# Estimates from a network trained on simulations for real and hypothetical materials

ML-r2SCAN+rVV10 run on Ca₂Li₃Sb₁₉Te₂S₃₀ [No. 4] finished: mh = 1.96 mₑ
ML-r2SCAN+rVV10 run on Sr2InSbTe5 [Cmc21] finished: mh = 0.53 mₑ
ML-r²SCAN run on Ta₂GdK₂RbO₈ [No. 164] finished: mh = 4.3 mₑ
ML-r2SCAN+rVV10 run on B₄H₆ClN₃Mg [No. 14] finished: mh = 6.2 mₑ
ML-r2SCAN+rVV10 run on indium nitrate [No. 14] finished: mh = 11.9 mₑ
ML-r²SCAN run on Na2Si2O5 [P21/c] finished: mh = 11.4 mₑ
ML-r2SCAN+U run on NiCaP₂O₇ [No. 51] finished: mh = 6.8 mₑ
ML-r2SCAN, averaged at 300 K run on VBe₄AgO₇ [No. 160] finished: direction-averaged hole mass = 3.18 mₑ